Machine-learning estimates for materials that may not exist (not first-principles results).

The (001) surface of Al₂La₃Si₃ (Cmcm, #63) was studied in an ML model of the study of adsorption in HSE06 (starting from r2SCAN+rVV10's structures), where its adsorption energy of S by HSE06 equals -2.52 eV.

The (101̄1) surface of Ti₁₆P₈CN₄O₃ (P6̄m2, #187) was studied in ML-BEEF-vdW, on RPBE's structures, where its adsorption energy of CO by BEEF-vdW equals -1.71 eV.

Within ML-DFT-r2SCAN, the (10-14) surface of RaPbO2 (R-3m) is found to have an adsorption energy of S by r2SCAN of -0.09 eV.

Within ML-DFT-r2SCAN, the (010) surface of Ir₆AlSc₁₁Sr₄ (Cmc2₁, #36) is found to have an adsorption energy of H by r2SCAN of -0.79 eV.

The (0001) surface of Sn₃Ni₂Cd₂As₄ (R3̄m, #166) was studied in ML-RPBE, where its adsorption energy of CH3 by RPBE equals 0.92 eV.

Within an ML model of the study of adsorption in HSE06+D4 (starting from r2SCAN's structures), the (001) surface of FeP₂O₇ (P2₁/m, #11) is found to have an adsorption energy of H by HSE06+D4 of -1.94 eV.

Within ML-RPBE, the (110) surface of CrTe₂RhSe₂ (Fmmm, #69) is found to have an adsorption energy of H by RPBE of -0.02 eV.

Within an ML model of the study of adsorption in HSE06+D4 (starting from r2SCAN's structures), the (110) surface of CuO (F-43m) is found to have an adsorption energy of H by HSE06+D4 of -1.13 eV.